Surrogate-model predictions

## beta-Si3N4, nearest-neighbor Sn_Si–Ti_Si pair
ML-HSE06 results
binding energy (positive if they attract) (Sn_Si(-2) + Ti_Si(0) → Sn_Si–Ti_Si(-2)): 0.45 eV

## c-Si, nearest-neighbor Pd_Si–Cu_i pair
ML-predicted HSE06 results
binding energy (positive if they attract) (Fermi level at the valence band's top): 0.09 eV

## Y2O3 (space group Ia-3), F migration by the interstitial mechanism, bixbyite, charge +1
ML-HSE06 results
migration barrier: 2.44 eV

## 3C-SiC (space group F-43m), nearest-neighbor Al_C–O_C pair
surrogate HSE06 results
binding energy (positive if they attract) (Al_C(+1) + O_C(+2) → Al_C–O_C(+3)): -0.1 eV

## HfO2 (space group P21/c), N migration by the vacancy mechanism, monoclinic, on O's site, paired with a vacancy of O, charge -1
ML-r2SCAN results
migration barrier: 3.04 eV

## Cu2O (space group Pn-3m), Cr migration by the interstitial mechanism, cuprite, charge +3
estimated HSE06 results
migration barrier: 0.79 eV

## zinc-blende SiGe (space group F-43m), Li on Si's site next to interstitial C, an ordered alloy
ML-predicted HSE06 results
binding energy (positive if they attract) (Li_Si(-1) + C_i(0) → Li_Si–C_i(-1)): 1.48 eV

## fluorite CaF2, nearest-neighbor O_F–Cu_i pair
surrogate HSE06 results
remark: shallow levels aren't counted
transition level above valence band (+3/+2): 0.97 eV

## monoclinic ZrO2 (space group P2_1/c), interstitial Mo diffusion, q = +4
ML-r2SCAN results
migration barrier: 2.29 eV

## alpha-quartz GeO2 (space group P3121), Ca on Ge's site next to N on O's site
ML-HSE06 results
binding energy (positive if they attract) (Ca_Ge(0) + N_O(0) → Ca_Ge–N_O(0)): 2.14 eV

## rhombohedral LaAlO3, nearest-neighbor P_Al–Li_i pair
ML-predicted HSE06 results
binding energy (positive if they attract) (P_Al(-1) + Li_i(+1) + e⁻ → P_Al–Li_i(-1)): 0.64 eV

## alpha-GaN, nearest-neighbor Ba_Ga–O_N pair
ML-predicted HSE06 results
binding energy (positive if they attract) (Fermi level at mid-gap): 1.37 eV

## 2H-MoS2, nearest-neighbor B_Mo–La_Mo pair
surrogate HSE06 results
binding energy (positive if they attract) (B_Mo(-1) + La_Mo(-1) → B_Mo–La_Mo(-2)): 0.93 eV

## HfZrO4 (space group Pc), nearest-neighbor Ta_Zr–O_i pair, ordered mixed crystal
surrogate HSE06 results
binding energy (positive if they attract) (Ta_Zr(+1) + O_i(+2) → Ta_Zr–O_i(+3)): -0.38 eV

## theta-Al2O3, nearest-neighbor Mo_Al–Sb_Al pair
estimated HSE06 results
remark: shallow levels aren't counted
transition level above valence band (-1/-2): 6.31 eV

## 2H-WSe2, nearest-neighbor Cd_W–Sb_W pair
ML-predicted HSE06 results
binding energy (positive if they attract) (Cd_W(-2) + Sb_W(-1) → Cd_W–Sb_W(-3)): -0.8 eV